Estimates, from a fitted model

For each compound: ML-estimated energy gap [electronvolts]; ML-estimated formation enthalpy [eV/at.]; ML-estimated linear expansion coefficient [10⁻⁶ K⁻¹]; ML-estimated shear modulus [GPa]; ML-estimated Young's modulus [GPa]
Al1.95La0.05GeO5 = 6.9 -2.94 6.6 93 241
AsAuSe4 = 1.2 -0.07 17.3 11.3 28.5
Cr2Si1.4Ge0.6O7 (space group Fd-3m) = 3.2 -2.57 6.1 126 314
CaCu2GeS4 = 2.5 -0.91 10.8 25.4 67
SrY2NiO5 = 2.5 -3.10 11.4 75 184
SrCo0.06Zn0.94PF = 1.7 -2.07 16.1 38.0 94
Cs1.92Rb0.08HfI6 = 2.7 -1.47 35.3 6.5 16.3
CsW3Br3F4 = 2.8 -1.74 23.4 11.0 27.7
Ba2Na2YH9 = 3.5 -0.54 21.2 22.9 55
Cs2Sn(HfS3)2 = 1.8 -1.56 15.7 20.2 50
Ba0.21Sr1.79ZnWO6 = 3.6 -2.72 11.0 56 145
Cs0.92K0.08SmGeSe4 = 2.3 -1.33 18.7 12.0 30.2
Li2Ca2MgP2Se9 = 2.5 -1.10 16.5 17.5 44.1
Ba3Ti2(GeO4)3 = 3.7 -2.84 8.9 38.5 102
Ba2ZnSbP = 0.9 -0.99 14.1 20.5 52
LiSb3PbS5.9O0.1 = 1.6 -0.49 17.6 16.0 38.9
Cs2Ge2Br3I3 = 1.9 -1.11 29.8 7.4 19.0
HfPS3 (space group R-3) = 2.0 -1.17 11.6 18.7 46.1
Rb1.54Cu0.47Ti7.53O16 = 2.5 -3.13 8.9 58 159
FeAlSF = 1.5 -1.69 12.5 51 128
Cu3NbS3.51Se0.49 = 2.5 -0.70 11.3 26.4 65
BaNd2Se4 = 2.2 -2.24 13.1 27.7 70
CaZn1.9Cd0.1N2 = 1.8 -0.59 11.7 83 202
LiH5Ir2S = 2.8 -0.32 18.3 24.5 63